All results below come from a machine-learned surrogate that estimates what the named method would give; none is a calculation or measurement. Some random noise has been added.

With ML-r2SCAN, the interfacial dopant segregation energy for the Be-on-Si substitution at an interface site in the amorphous Ta0.8Zr0.2O2.4/SiGe3(001) stack (remark: an idealized interface; a learned potential made the glass) is about -1.0 eV.
Here the interface segregation energy for substitutional Sn at the SiGe(001) face beneath a layer of Pt2Si (ThH2 type) (remark: an idealized interface) is given by ML-r2SCAN as 0.5 eV.
The dopant segregation energy (positive if the dopant prefers the semiconductor interior to every interface site) that ML-r2SCAN assigns to Cu at an interstitial site at the boundary between Si(110) and a film of V3Pd (remark: an idealized interface) is about -1.66 eV.
If you need the energy of segregation (dopant at the optimal interface site minus dopant in the semiconductor) for As on the Si sublattice at the interface of Cr on Si(111) (remark: an idealized interface), ML-r2SCAN gives -1.06 eV.
For reference, the ML-r2SCAN best-site segregation energy (interface minus semiconductor interior) for Mg at a site normally held by Ge at the In/Ge(110) interface (remark: an idealized interface) is -1.11 eV.
ML-r2SCAN puts the segregation energy per atom (most stable interface position minus a position inside the semiconductor) for Sc3Si5 on Ge(001) with the N-on-Ge substitution at the interface (remark: an idealized interface) at -3.15 eV.
The value we adopt for the ML-r2SCAN bulk-to-interface segregation energy of the YGa2 (relaxed from COD 1523117)/SiGe(110) heterointerface hosting the S interstitial (remark: an idealized interface) is -3.7 eV.
Next is a single vanadium interstitial where Pt meets Ge(111) (remark: an idealized interface), where ML-r2SCAN puts the segregation energy (dopant energy at the best interface site minus that inside the semiconductor) at -2.8 eV.
Density functional theory with ML-r2SCAN puts the segregation energy for an extra Co atom between lattice sites at the interface of TaRu on SiGe(001) (remark: an idealized interface) at -2.68 eV.
The ML-r2SCAN functional places the interfacial segregation energy for one Bi atom in place of a host Si atom placed at the Nb3Ir-on-Si(111) interface (remark: an idealized interface) at -1.2 eV.
Next is interstitial Li at the interface of Ge(001) with an overlayer of ErSi (remark: an idealized interface), where ML-r2SCAN puts the best-site segregation energy (interface minus semiconductor interior) at -0.1 eV.
ML-r2SCAN segregation energy per atom (most stable interface position minus a position inside the semiconductor) for the Ni_i defect at the junction of YSi and Ge(110) (remark: an idealized interface): about -1.6 eV.
[ML-r2SCAN] The dopant segregation energy (best interface site relative to the semiconductor interior, negative if the interface is preferred) for Zn at an interstitial site placed at the amorphous Zn0.7Zr0.3O1.3-on-Si(001) interface (remark: an idealized interface; a learned potential made the glass) is about -1.0 eV.
This section concerns an extra Zn atom between lattice sites located at the Si(001)/Au (fcc) boundary (remark: an idealized interface), whose dopant segregation energy (best interface site relative to the semiconductor interior, negative if the interface is preferred) in ML-r2SCAN is -2.4 eV.
